All values below are estimates from a machine-learned model of what the named method would give, not calculations or measurements. Some random noise has been added.

For the dopant segregation energy (best interface site relative to the semiconductor interior, negative if the interface is preferred) for the Ti_i defect at the junction of amorphous Tm0.9Zn0.1O1.45 and Ge(001) (remark: an idealized interface; a learned potential made the glass), the ML-predicted r2SCAN value is about -7.7 eV.
The segregation energy (energy change on moving the dopant from inside the semiconductor to its most stable interface site) obtained with ML-predicted r2SCAN for one P atom in place of a host Si atom sitting between the Cr3Si (A15) film and the Si(110) surface (remark: an idealized interface) is about -0.9 eV.
At the ML-predicted r2SCAN level, the segregation energy (energy change on moving the dopant from inside the semiconductor to its most stable interface site) for substitutional Sn sitting between the Sb (arsenic type) film and the Ge(001) surface (remark: an idealized interface) is about -0.14 eV.
Q: What is the ML-predicted HSE06 pair binding energy for the nearest-neighbour pair of F substituting for O and Ca substituting for Al in θ-Al2O3 (remark: all defects neutral)? A: 6.2 eV.
